Machine-learning estimates, not calculations

β-Si3N4, C in place of one N atom next to a Fe atom at an interstitial site / estimated HSE06 / charge-neutral pair binding energy 2.49 eV
monoclinic HfO2, Li_i interstitial beside a Nb_Hf substitution / surrogate HSE06 / reaction energy gain for Nb_Hf(+1) + Li_i(+1) → Nb_Hf–Li_i(+2) -0.09 eV
wurtzite BeO, I on O's site next to interstitial C / ML-HSE06 / energy released by the reaction I_O(+1) + C_i(0) → I_O–C_i(+1) 1.01 eV
InGaZnO4 [P2/m], Si on In's site next to Zr on Ga's site, an ordered alloy / ML-predicted HSE06 / binding energy in the neutral charge state -0.05 eV
diamond cubic Si [Fd-3m], nearest-neighbor pair of an extra, interstitial Li atom and Mg on the Si site / ML-estimated HSE06 / complex binding energy with E_F at the conduction band's bottom 1.14 eV
monoclinic ZrO2 [P21/c], Ca on the Zr sublattice as a nearest neighbour of In occupying one Zr site / surrogate HSE06 / fixed-charge binding energy (q = -1) 0.57 eV
sapphire (Al2O3), F_O substitution next to interstitial Cu / ML-estimated HSE06 / binding energy (positive if they attract) (F_O(+1) + Cu_i(-1) → F_O–Cu_i(0)) 1.78 eV
quartz-type GeO2, complex of Na on the Ge sublattice and Sc at a site normally held by Ge at nearest-neighbour separation / ML-predicted HSE06 / energy lowering upon pairing, Na_Ge(-3) + Sc_Ge(-1) → Na_Ge–Sc_Ge(-4) -1.76 eV
Si2N2O [Cmc21], 1NN complex of the Be_Si substitutional defect with a vacancy on the Si sublattice / ML-HSE06 / binding energy, neutral complex from neutral partners 2.28 eV
monoclinic Ga2O3, Fe substituting for Ga and the C-on-O substitution side by side / ML-estimated HSE06 / defect-pair binding energy for C_O(0) + Fe_Ga(0) → C_O–Fe_Ga(0) 0.02 eV
rock-salt MgO, oxygen vacancy paired with the oxygen vacancy / surrogate HSE06 / binding energy of the complex formed via v_O(+2) + v_O(+2) → v_O–v_O(+4) -1.38 eV
4H-SiC [P63mc], complex of P substituting for C and Se in place of one Si atom / ML-HSE06 / binding energy of the neutral pair 0.9 eV
wurtzite AlN [P63mc], Sc_Al-Y_Al pair / ML-HSE06 / charge-conserving binding energy for Sc_Al(0) + Y_Al(+1) → Sc_Al–Y_Al(+1) 0 eV
HfZrO4 [Pc], boron replacing a hafnium atom paired with carbon substituting for zirconium, an ordered alloy / ML-HSE06 / complex binding energy with E_F at mid-gap 0.97 eV
zinc-blende ZnS [F-43m], Si occupying one Zn site with an extra Cl atom between lattice sites as its nearest neighbour / ML-predicted HSE06 / defect-pair binding energy for Si_Zn(+2) + Cl_i(+1) → Si_Zn–Cl_i(+3) -0.66 eV
molybdenite (MoS2) [P6_3/mmc], substitutional P impurity at the Mo site next to interstitial vanadium / ML-predicted HSE / binding energy (> 0 is attractive) for P_Mo[−] + vanadium_i[2+] → (P_Mo–vanadium_i)[+] 1.46 eV
cubic In2O3, Mo on In's site next to S on O's site / surrogate HSE06 / binding energy (positive if they attract) (Mo_In(+3) + S_O(+4) → Mo_In–S_O(+7)) -3.21 eV
zinc-blende InP [F-43m], complex of Re substituting for In and the As_In substitutional defect at nearest-neighbour separation / ML-predicted HSE06 / E_B (neutral) 0.29 eV
zircon (ZrSiO4), Be on Zr's site next to Si on Zr's site / ML-HSE06 / pair binding energy at total charge -1 0.71 eV
rhombohedral LaAlO3 [R-3c], nearest-neighbor pair of an extra, interstitial Be atom and substitutional B on the Al sublattice / surrogate HSE06 / Fermi-level-dependent binding energy at mid-gap 0.92 eV
diamond, nearest-neighbour pair of Pt on the C sublattice and the C interstitial / ML-predicted HSE06 / binding energy of the neutral pair 4.2 eV
α-quartz SiO2 [P3221], Mg on Si's site next to interstitial vanadium (V, which isn't a vacancy) / ML-predicted HSE06 / binding energy for neutral defects (positive = bound) 7.41 eV
zinc-blende GaAs [F-43m], Y-on-Ga substitution as a nearest neighbour of a vacancy on the As sublattice / ML-HSE06 / binding energy (positive if they attract) (Y_Ga(0) + v_As(+1) → Y_Ga–v_As(+1)) 0.79 eV
cubic BN, yttrium on the boron site next to a zirconium atom occupying a boron site / estimated HSE06 / binding energy of the complex formed via Y_B(0) + Zr_B(0) → Y_B–Zr_B(0) 0.66 eV